Q: What does ML-r2SCAN meta-GGA give for PbNb6TiZr2 (P4/nmm)?
A: The atomization energy per atom is 5.79 eV atom⁻¹.

Task: estimate the ML-r2SCAN meta-GGA result for Au2ZrSc2 (P4/mbm).
Answer: atomization energy per atom 4.78 eV atom⁻¹

Q: What does ML-r2SCAN meta-GGA give for Sc3Hf4N8 (C2/m)?
A: The atomization energy per atom is 7.04 eV atom⁻¹.

Task: estimate the ML-r2SCAN meta-GGA result for Ni5InTe8 (F-43m).
Answer: atomization energy per atom 3.33 eV atom⁻¹

Task: estimate the ML-r2SCAN meta-GGA result for Ru2CrTaC (P4/mmm).
Answer: atomization energy per atom 6.59 eV atom⁻¹

Task: estimate the ML-r2SCAN meta-GGA result for Ba6V12Cu3Si6Pt5 (Amm2).
Answer: atomization energy per atom 4.73 eV atom⁻¹

Q: What does ML-r2SCAN meta-GGA give for ReW2Ca2CsO12 (C2/c)?
A: The atomization energy per atom is 6.02 eV atom⁻¹.

Task: estimate the ML-r2SCAN+rVV10 result for La5AsSe4 (I4/mmm).
Answer: atomization energy per atom 5.70 eV atom⁻¹